UTl<sub>4</sub>SeS<sub>6</sub> [Aem2] | ML-r2SCAN+rVV10 | hole eff. mass: 1.08 m_e
BaMnS<sub>2</sub> [Pnma] | ML-r2SCAN+rVV10 (remark: without LO-TO splitting) | highest Γ-point phonon frequency: 357 cm^-1
junction between Ba<sub>0.5</sub>Sr<sub>0.5</sub>Zr<sub>0.5</sub>Sn<sub>0.5</sub>O<sub>3</sub> and Ba<sub>0.5</sub>Pb<sub>0.5</sub>Zr<sub>0.5</sub>Hf<sub>0.5</sub>O<sub>3</sub>, coherently strained to (001)-oriented Ba<sub>0.5</sub>Pb<sub>0.5</sub>Zr<sub>0.5</sub>Hf<sub>0.5</sub>O<sub>3</sub> | an ML model of a dielectric-dependent hybrid with spin–orbit coupling (remark: this method failed a lab check) | band offset VBM(Ba<sub>0.5</sub>Sr<sub>0.5</sub>Zr<sub>0.5</sub>Sn<sub>0.5</sub>O<sub>3</sub>) − VBM(Ba<sub>0.5</sub>Pb<sub>0.5</sub>Zr<sub>0.5</sub>Hf<sub>0.5</sub>O<sub>3</sub>): -0.91 eV
Al6Ge5 [R-3c], neutral Ge vacancy, Ge-rich | ML-r²SCAN | E<sub>form</sub>: 2.18 eV
Nb<sub>3</sub>Ge/InGaP<sub>2</sub>(110) metal-semiconductor junction | ML-r2SCAN with HSE06 band edges (remark: this method failed a lab check) | Φ<sub>Bn</sub>: 0.81 eV
V<sub>2</sub>OsRh [Fm-3m] | ML-PBEsol | modulus of rigidity: 86 GPa
WCoNi2 [I4/mmm] | ML-r²SCAN | bulk modulus K: 264 GPa
HfTiSb [I4/mmm] | ML-r²SCAN | bulk modulus K: 125 GPa